Machine-learning estimates, not calculations

1. HfO2 (space group Pca21), As on O's site next to Sr on Hf's site: ML-estimated HSE E_bind for neutral defects (positive = bound) 3.54 eV
2. α-Al2O3, N–I complex (NO–IO): ML-estimated HSE E_bind for Fermi energy at the conduction band edge (positive = bound) 0.05 eV
3. wurtzite AlN (space group P63mc), As on N's site next to Ti on Al's site: ML-HSE E_bind for Fermi energy at the conduction band edge (positive = bound) 0.68 eV
4. 4H-SiC (space group P63mc), vacancy of Si next to interstitial Na: ML-HSE E_bind for (V_Si–Na_i)[2-] from V_Si[3-] + Na_i[+] (positive = bound) 3.33 eV
5. rutile GeO2 (space group P42/mnm), H–Zr complex (H_i–Zr_Ge): ML-HSE E_bind for Fermi energy at the valence band edge (positive = bound) 0.14 eV
6. α-quartz O2Si (space group P3221), vacancy–Fe complex (VO–FeSi): estimated HSE E_bind for neutral defects (positive = bound) 2.42 eV